These calculated values have been blurred a little, so none is exact.

For the rigid work of separation for the crystalline TaTc–ZrO2 interface, interfacial oxygen 2 nm⁻² (remark: a learned potential made the glass), the approximate r2SCAN value is about 3.44 J/m².
Here the Schottky barrier height for electrons for Y/GaN(000-1) (remark: this method failed its lab check) is given by approximate r²SCAN with HSE06 band edges as -0.1 eV.
Property: pairing energy (Al_Zr^× + F_O^• ⇌ (Al_Zr-F_O)^•, positive = bound); system: Al on Zr's site next to F on O's site in HfZrO4 (Pc, an ordered alloy); approximate HSE06 value: about 0.64 eV.
The migration barrier ΔE_m in all three dimensions (upper limit) obtained with approximate r2SCAN for P interstitial migration in zircon-type ZrSiO4 (I4_1/amd, charge state +5) (remark: r2SCAN's barrier changed by -0.30 eV from the smaller supercell to the larger, so it may not be converged in the cell's size; In r2SCAN a form with the displaced host atom further from the guest, or the host further rearranged, lies up to 0.6 eV below the lowest compact form) is 1.75 eV.
The pairing energy (Fermi energy at mid-gap, positive = bound) obtained with approximate HSE06 for a Li interstitial adjacent to a Lu dopant on a Hf site in monoclinic hafnium(IV) oxide (P2_1/c) is about -0.10 eV.
For the pairing energy (Ta_Hf^• + Y_Hf′ ⇌ (Ta_Hf-Y_Hf)^×, positive = bound) of an Y dopant on a Hf site adjacent to a Ta dopant on a Hf site in monoclinic hafnium(IV) oxide, approximate HSE06 yields about 0.2 eV.
Estimated metastable (0/+1) CTL above the VBM for a S dopant on an O site adjacent to a Be dopant on a Ga site in monoclinic gallium sesquioxide (approximate r2SCAN): 1.73 eV.
With approximate HSE06, the pairing energy (neutral defects, positive = bound) for a Sn dopant on a Ga site adjacent to a C dopant on an O site in beta-gallium sesquioxide is about 0.84 eV.
Approximate r2SCAN | the Re impurity in Pd at T = 450 K | free energy of grain boundary segregation | about -0.2 eV
Note that the approximate r2SCAN pairing energy (Cl_O^• + H_i^• ⇌ (Cl_O-H_i)^••, positive = bound) for a H interstitial adjacent to a Cl dopant on an O site in alpha-aluminum(III) oxide is about 0.5 eV.
Note that the approximate r²SCAN+rVV10 with HSE06 band edges conduction-band offset (RbTbSe2 minus Bi2GeTe4) for R-3m RbTbSe2(0001) on R-3m Bi2GeTe4(0001) (remark: 4f levels left out) is 2.83 eV.
Approximate HSE06 puts the metastable (+2/+3) CTL below the CBM for a S dopant on an O site adjacent to an In dopant on a Ga site in monoclinic gallium sesquioxide at about 3.9 eV.
For Al replacing Si in the amorphous Ti0.50(Si,Ge)0.50 contact film on Si0.5Ge0.5 (site 11, 7 Ti and 3 Si neighbors, wide sample 3), approximate HSE06 (Ansatz, unrelaxed) gives the segregation energy with respect to a bulk site as -1.07 eV.
If approximate r2SCAN is used for Sc substituting for Al, Ga or In at the In0.5Al0.5As/In0.5Ga0.5As(001) interface (1.44 × 10¹⁴ atoms per square centimeter), the resulting energy to transfer the dopant from the In0.5Al0.5As interior to the interface is 0.00 eV.
Turning to a N dopant on an O site adjacent to an Al dopant on a Ga site in β-gallium sesquioxide (C2/m) (remark: Al_Ga–N_O(+5) may not be converged; the host may rearrange around Al_Ga–N_O(+5)), the approximate HSE06 pairing energy (Al_Ga^× + N_O^•••• + h⁺ ⇌ (Al_Ga-N_O)^•••••, positive = bound) amounts to 0.01 eV.
We report the approximate HSE06 metastable (+1/+2) CTL below the CBM for a Si vacancy defect adjacent to a S dopant on an O site in quartz (silicon(IV) oxide) (P3_221) as about 2.62 eV.
